| Compound | Space group | Method | Predicted E<sub>g</sub>^dir [eV] |
|---|---|---|---|
| SrCaTe2 | R-3m | ML-r²SCAN+rVV10 | 2.96 |
| BiSbO3 | P21/c | ML-r²SCAN+U | 2.99 |
| Ba1 F8 In2 | #36 | ML-r²SCAN+U | 5.02 |
| As1 Cu1 P1 | #24 | ML-GW (G0W0@r²SCAN) | 1.17 |
| sodium manganese phosphate (NaMnPO<sub>4</sub>) | #62 | ML-HSE | 4.96 |
| F7 In1 La2 | #65 | ML-HSE | 4.87 |
| Na6Po2O | P-3m1 | ML-r²SCAN+rVV10 | 1.45 |
| C11Ag8Br3O7Re | Cmme | ML-r²SCAN+rVV10 | 1.52 |
| N2 Na1 Ta1 | #146 | ML-HSE | 3.64 |
| Ca4GeSe2 | I-42d | ML-HSE | 1.67 |
| As5 Be1 Cd2 Rb1 Si2 | #9 | ML-HSE | 1.59 |
| Fe1 Hf1 Te1 | #216 | ML-HSE | 2.30 |
| Bi2 Mg1 Te4 | #166 | ML-HSE | 1.15 |
| Au1 Br6 Li2 | #2 | ML-HSE | 1.62 |
| Br3 Cs3 F20 O1 | #4 | ML-r²SCAN | 3.03 |
| C2 Ga4 Se1 Te1 | #82 | ML-HSE | 1.78 |
| ZnC<sub>4</sub>H<sub>8</sub>Cl<sub>2</sub> | #12 | ML-r²SCAN+rVV10 | 5.09 |
| Na1 Nb1 Te2 | #194 | ML-HSE | 1.25 |
| Fr1 H3 Zn1 | #15 | ML-HSE | 4.63 |
| Be4 Ca3 Cd3 Hg2 S12 | #15 | ML-HSE | 2.84 |
| Cu5 Ge5 H10 K7 | #150 | ML-HSE | 1.79 |
| Li11BrN2Cl4 | R-3m | ML-r²SCAN | 2.75 |
| cubic perovskite rubidium tantalate | - | ML-r²SCAN | 3.03 |
| Cl4 F2 Gd2 Na1 O5 Y3 Zn1 | #8 | ML-HSE | 2.30 |